Estimates only: a machine-learned model predicted what each named method would give, and no value below is a calculation or measurement. Some random noise has been added.

The surrogate HSE06 neutral-pair binding energy (positive when the pair is more stable than its separate neutral parts) for the first-neighbour pair formed by the Nb_i defect and substitutional Se on the N site in BN (P63/mmc) is 0.8 eV.
In this work, the dopant segregation energy for an extra Zr atom between lattice sites at the SiGe(110) face beneath a layer of ScIr2 (relaxed from COD 2310175) (remark: an idealized interface) at the surrogate r2SCAN level is -2.5 eV.
The surrogate HSE06 number for the binding energy (energy released when two neutral defects form a neutral pair) of the V_W defect and Bi occupying one Se site side by side in monolayer WSe2 is 1.6 eV.
Using surrogate r2SCAN, we find that the segregation energy for interstitial Mn at the SiGe(001) face beneath a layer of Er (hcp) (remark: an idealized interface) is -1.81 eV.
What does surrogate r2SCAN give for the impurity-modified work of separation of the interface between In(101) and Ta2O5(111) (B-type pentoxide structure) containing a sheet density of 4.0e14 Mn atoms per cm² (remark: not checked against measurements)? 0.44 J/m2.
System: a layer of In(101) on a substrate of C-ended W2C(110) (ζ-Fe2N structure) with S at a dose of 5.0e14 cm^-2 sandwiched between them (remark: not checked against measurements); functional: surrogate r2SCAN; relaxed work of adhesion: about 0.86 J/m2.
Question: For a single Ru atom replacing Ge with O at an interstitial site as its nearest neighbour in quartz-type GeO2, what is the pair stabilization energy (energy saved by combining two neutral defects into a neutral complex) in surrogate HSE06? Answer: 1.9 eV.
Property: complex binding energy (sum of the two neutral formation energies minus that of the neutral pair); system: a pair of adjacent defects in SiGe comprising the Bi-on-Si substitution and interstitial Li; surrogate HSE06 value: 0.10 eV.
Surrogate r2SCAN puts the relaxed interfacial work of separation for W(110) on V-ended V3Si(001) (A15 structure) with 0.17 ML of B trapped beneath the film (remark: not checked against measurements) at about 4.37 J/m².
Entry for the N interstitial at the interface between Ru2Si and Ge(111) (remark: an idealized interface): surrogate r2SCAN best-site segregation energy (interface minus semiconductor interior) = -1.8 eV.
Result for a complex of the Ba_Ce substitutional defect and an extra H atom between lattice sites at nearest-neighbour separation in CeO2, surrogate HSE06 level, neutral-state binding energy: about 3.5 eV.
For N on the O sublattice immediately neighbouring substitutional Bi on the Hf site in HfSiO4 (I41/amd), we find the surrogate HSE06 pair dissociation energy (energy needed to split the neutral pair into isolated neutral defects) to be 4.08 eV.
